Estimates for ideal, clean interfaces

| compound | theory | remark | work of separation [J/m2] |
|---|---|---|---|
| Al(110) [Fm-3m] on TiAl(101) [P4/mmm] | ML-predicted r²SCAN+rVV10 | - | 2.7 |
| MnAs(10-10) [P63/mmc] on Ti8Se3(001) [C2/m] | ML-predicted r²SCAN+rVV10 | - | 2.3 |
| BiSe2(100) [C2/m] on Cu2HgSiTe4(110) [I-42m] | ML-predicted r²SCAN+rVV10 | - | 0.6 |
| TiTc(110) [Pm-3m] on Hf2S(10-12) [P63/mmc] | ML-predicted r²SCAN+rVV10 | - | 3.6 |
| DyH2(111) [Fm-3m] on HfO2(111) [Fm-3m] | ML-predicted r²SCAN+rVV10 | this method failed a lab check: work of separation | 2.1 |
| TaO2(101) [P42/mnm] on LaFeO3(110) [Pnma] | ML-predicted r²SCAN+rVV10 | this method failed a lab check: work of separation | 2.4 |
| CrO2(100) [P42/mnm] on RuB2(100) [Pmmn] | ML-predicted r²SCAN+rVV10 | - | 2.6 |
| P6222 NbSi2(10-10) on F-43m AgI(110) | ML-predicted r²SCAN+rVV10 | this method failed a lab check: work of separation | 1.3 |